orthorhombic Ta$_2$Os$_5$Ge (Pbam, #55) by ML-DFT-r2SCAN => lowest plasmon energy 20.0 eV